Output of a DFT surrogate for known or invented materials.

With ML-r2SCAN, we obtain for the (1 1 1) face of ordered Cu<sub>2</sub>Mg<sub>0.125</sub>Zn<sub>0.875</sub>SiS<sub>4</sub> in #8 a surface energy of 0.56 J/m2.
With ML-r2SCAN, we obtain for the (1 1 2) face of Zn<sub>2</sub>HgGa<sub>3</sub> in #63 a surface energy of 0.46 J/m2.
Calculations on the (01-12) face of PbBi<sub>6</sub>S<sub>10</sub> in #167 with ML-r2SCAN+rVV10 yield a surface energy of 0.44 J/m2.
Calculations on the (10-1) surface of Cd2(CH2O2N)(BO3) in P21 with ML-r2SCAN+rVV10 yield a surface energy of 0.60 J/m2.